Estimated by a model fitted to DFT

Calculations on a nearest-neighbor pair of interstitial N and Te in place of one As atom in zinc-blende GaAs (space group F-43m) with surrogate HSE06 (remark: shallow levels aren't counted) yield a transition level above valence band (+1/0) of 0.18 eV. With surrogate HSE06 hybrid DFT, we obtain for Al on Zr's site next to interstitial vanadium (V, which isn't a vacancy) in monoclinic ZrO2 (space group P21/c) (remark: shallow levels aren't counted) a transition level ε(-1/-2) measured from the VBM of 5.11 eV. With ML-predicted HSE06, we obtain for interstitial Na paired with an empty Sb lattice site at nearest-neighbour distance in zinc-blende GaSb (space group F-43m) (remark: shallow levels aren't counted) a transition level above valence band (0/-1) of 0.65 eV. Calculations on a C atom at an interstitial site next to a Cl_i interstitial in rutile SnO2 with ML-predicted HSE06 (remark: shallow levels aren't counted) yield a (+5/+3) level measured from the valence band maximum of 1.25 eV. With ML-predicted HSE06, we obtain for Mn substituting for Al as a nearest neighbour of the Re-on-Al substitution in w-AlN (remark: shallow levels aren't counted) a ε(+3/+2) above the valence band maximum of 0.44 eV. Calculations on S on O's site next to interstitial vanadium (V, which isn't a vacancy) in alpha-quartz GeO2 (space group P3121) with ML-predicted HSE06 (remark: shallow levels aren't counted) yield an ε(2+/1+) − Ev of 3.05 eV. Calculations on Al on Ge's site next to Pd on Ge's site in diamond-cubic Ge with estimated HSE06 (remark: shallow levels aren't counted) yield a transition level above valence band (-1/-2) of 0.75 eV. Calculations on a complex of Ti at a site normally held by B and an empty B lattice site at nearest-neighbour separation in bulk hexagonal BN with ML-estimated HSE06 (remark: shallow levels aren't counted) yield a 0/-1 charge-state transition energy above the VBM of 2.73 eV. With estimated HSE06, we obtain for Ti at an In site beside substitutional S on the O sublattice in bixbyite In2O3 (remark: shallow levels aren't counted) a thermodynamic +5/+3 level above the valence band of 0.67 eV. Calculations on interstitial H next to interstitial K in 4H-SiC with ML-estimated HSE06 (remark: shallow levels aren't counted) yield a transition level above valence band (+2/0) of 1.33 eV. With ML-HSE06, we obtain for a complex of substitutional Zn on the Hf site and Zn on the Hf sublattice at nearest-neighbour separation in HfZrO4 (space group Pc) (an ordered alloy) (remark: shallow levels aren't counted) a thermodynamic charge transition level (-2/-4) from the valence band of 1.82 eV. With surrogate HSE06 hybrid DFT, we obtain for a vacancy of In next to interstitial vanadium (V, which isn't a vacancy) in zinc-blende InP (space group F-43m) (remark: shallow levels aren't counted) a transition level above valence band (+1/0) of 0.09 eV.